ML-r2SCAN predicts that CePt2 (Fd-3m) has an unscreened plasma frequency of 2.80 eV.
ML-r2SCAN gives Hf3W3Tc3Zn (P4mm) an unscreened plasma frequency of 3.84 eV.
ML-r2SCAN predicts that BaGa2Si2 (Pnma) has an unscreened plasma frequency of 1.68 eV.
ML-r2SCAN gives BaZr2Sn2 (I4mm) an intraband plasma energy at the r2SCAN level of 2.11 eV.
ML-r2SCAN gives SnRhRu2 (P4/mmm) an unscreened plasma frequency of 5.82 eV.
ML-r²SCAN+rVV10 gives La4InBiN (Cmcm) an unscreened plasma frequency of 2.05 eV.
ML-r2SCAN predicts that Sr7Mg7In9Cu7Si14Ag17 (Pmm2) has an unscreened plasma frequency of 3.83 eV.
ML-r2SCAN predicts that PHfZnIr (P-4) has an unscreened plasma frequency of 1.75 eV.
ML-r2SCAN predicts that Rh15Si (Pm-3m) has an unscreened plasma frequency of 6.63 eV.
ML-r2SCAN predicts that Ru2TiGe (Amm2) has an unscreened plasma frequency of 1.78 eV.
ML-r2SCAN predicts that BaLa2Pt9 (R-3m) has an unscreened plasma frequency of 2.92 eV.
ML-r2SCAN predicts that Ti6CS2 (C2/m) has an unscreened plasma frequency of 2.81 eV.
ML-r2SCAN predicts that Ta2Mg2C (R-3m) has an unscreened plasma frequency of 4.44 eV.
ML-r2SCAN gives CaLa5Se6 (C2/m) an unscreened plasma frequency of 3.97 eV.
ML-r2SCAN gives CrSi3 (R3m) an unscreened plasma frequency of 1.79 eV.
ML-r2SCAN gives Y4Zn5Si6 (Cmc21) an unscreened plasma frequency of 1.45 eV.